Properties predicted by machine learning (not simulated directly).

According to ML-r2SCAN meta-GGA, the Ir3Au5La2 (001) surface (#15) has a r2SCAN E_ad(OOH) of 2.65 eV. According to ML-HSE06 hybrid DFT, a Zr-for-Lu substitution (Zr_{Lu}) in Ga7LuN8 (#8) (remark: further charges may be stable) has a donor level (0/+1) above E_v of 3.09 eV. At the ML-PBEsol + spin-orbit coupling level, Ba4Mg (I4/mmm) shows a bulk resistivity at room temperature of 83 μΩ cm. At the ML-r2SCAN+rVV10 level, amorphous BCN (atomic ratio B:C:N = 51:27:22, 1.626 g/cm3) (remark: a learned potential made the glass) shows an elastic modulus (E) of 129 GPa. According to ML-r2SCAN meta-GGA, YInSe3 (Pnma) has an elastic shear modulus of 24.8 GPa. At the ML model of a dielectric-dependent hybrid + spin-orbit coupling level, AgTa0.25Nb0.75O3/YScO3 on PrScO3(001) (remark: this method failed a lab check) shows a conduction band lineup (YScO3 measured from AgTa0.25Nb0.75O3) of 3.29 eV. At the ML-r2SCAN+rVV10 with HSE06 band edges level, WSi2N4 monolayer supported on Td-MoTe2 (remark: this method failed a lab check) shows a φ_Bn of 1.68 eV. According to ML-r2SCAN meta-GGA, a neutral Be-site vacancy (V_{Be}) in Be3P2O8 (#15) (beryllium-rich environment) has a defect formation enthalpy ΔH_f of 9.94 eV. At the ML-r2SCAN meta-GGA level, PtPd2Cu5Ti5Y4 (#25) shows an elastic shear modulus of 34.9 GPa. At the ML-r2SCAN meta-GGA level, Nb3YC3 (#123) shows an estimated VBM–CBM gap of 0.00 eV. According to ML-r2SCAN with hybrid band edges, the 4H-SiC–a-B0.9Al0.1O1.5 interface (remark: a learned potential made the glass; this method failed a lab check) has a CBO (barrier for electrons) of 3.34 eV. At the ML-r2SCAN with hybrid band edges level, amorphous Hf0.9Al0.1O1.95 on monolayer MoTe2 (remark: a learned potential made the glass; this method failed a lab check) shows a CBO (barrier for electrons) of 1.77 eV. At the ML-r2SCAN+rVV10 level, Bi3In4Sb (#225) shows an elastic shear modulus of 15.7 GPa. At the ML-r2SCAN+U level, a neutral O vacancy in GdUO3 (Pnma) (O-rich) shows a defect formation enthalpy ΔH_f of 6.85 eV. According to ML-HSE06 hybrid DFT, W3Si2O13 (P-1) has an estimated VBM–CBM gap of 3.41 eV. At the ML-HSE06 hybrid DFT level, LaPb3Te4 (#69) shows an estimated VBM–CBM gap of 0.00 eV.